Machine-learning estimates, not calculations

{"formula": "ZnSe", "sg": "F-43m, No. 216", "case": "interstitial scandium (Sc_i) diffusion, zinc-blende, +1 charge state", "xc": "ML-predicted HSE06", "migration barrier [eV]": 1.18}
{"formula": "NiSi2", "sg": "Fm-3m, No. 225", "case": "interstitial fluorine (F_i) diffusion, fluorite-type", "xc": "ML-r2SCAN", "migration barrier [eV]": 0.73}
{"formula": "α-Al2O3", "case": "vacancy-boron pair (VO–BAl)", "xc": "surrogate HSE06", "remark": "shallow levels aren't counted", "(-/2-) CTL above the VBM [eV]": 7.03}
{"formula": "zinc-blende GaSb", "sg": "F-43m, No. 216", "case": "fluorine-fluorine pair (F_i–F_Sb)", "xc": "ML-HSE06", "pairing energy (energy cost of separating the pair) for F_Sb^2+ + F_i^- -> (F_Sb–F_i)^+ [eV]": 1.68}
{"formula": "beta-Ga2O3", "sg": "C2/m, No. 12", "case": "sodium-molybdenum pair (NaGa–MoGa)", "xc": "estimated HSE06", "pairing energy (energy cost of separating the pair) for n-type limit, EF = Ec [eV]": 0.11}
{"formula": "InGaZnO4", "sg": "P2/m, No. 10", "case": "gallium-boron pair (GaO–BIn), atomically ordered alloy", "xc": "ML-HSE06", "pairing energy (energy cost of separating the pair) for B_In^0 + Ga_O^5+ -> (B_In–Ga_O)^5+ [eV]": 2.61}
{"formula": "4H-SiC", "sg": "P63mc", "case": "interstitial Cu next to interstitial H", "xc": "surrogate HSE06", "pairing energy (energy cost of separating the pair) for Cu_i^+ + H_i^- -> (Cu_i–H_i)^0 [eV]": 1.19}
{"formula": "c-Si", "case": "germanium-arsenic pair (GeSi–AsSi)", "xc": "ML-HSE06", "pairing energy (energy cost of separating the pair) for As_Si^+ + Ge_Si^0 -> (As_Si–Ge_Si)^+ [eV]": -0.01}